Estimates, from a fitted model

ML-estimated thermal conductivity [W/(m K)]
TlAl2AgS4 is 0.72
La$_{1.6}$Sc$_{0.4}$S$_3$ is 1.30
RhSbTi$_{0.1}$Tm$_{0.9}$ is 5.8
Sc$_2$Si$_2$Se$_7$ is 2.23
RbBiO is 2.72
CeNa$_6$N$_9$O$_{27}$ is 1.57
Na$_8$GeS$_6$ is 1.60
LaCoAl$_5$ is 32.2
Yb$_4$Si$_3$O$_9$F$_6$ is 4.00
Nd$_3$AlSn$_3$ is 7.8
S$_{0.95}$Te$_{0.05}$ is 1.36
RbHoH$_2$AsO$_4$F$_3$ is 1.15
Al$_{0.9}$Co$_{0.1}$N is 16.2
CuCr$_{0.9}$Sn$_{1.1}$S$_4$ is 1.26
CdSnSb$_2$ is 3.41
CBr is 2.70
KSc$_{0.45}$Lu$_{0.55}$F$_4$ is 2.34
ZrMn5P3 is 4.12
Cs$_2$Cd$_3$S$_4$ [Ibam] is 0.93
Eu$_{0.3}$Tm$_{0.7}$As is 3.03
VCl$_5$ (vanadium(V) chloride) is 1.28
CsSrCdRuF$_9$ is 0.90
BeGeAs2 [I-42d] is 36.2
KGeBr3 is 0.52
YZr3Cd3Ni3Rh2 is 14.0
K$_2$Eu$_2$Fe$_2$Mo$_6$O$_{23}$ is 2.41
B$_2$Ca$_5$Sb$_6$ is 1.87
Si$_3$S$_{0.0022}$N$_{3.71}$O$_{0.2178}$ [Fd$\bar{3}$m] is 29.3
LaAsSe$_2$O is 1.45
Li$_2$TePdO$_6$ is 4.73
Ca$_8$Ce$_2$Nd$_6$Ho$_2$O$_{23}$ is 1.53
Zn2C3 is 7.3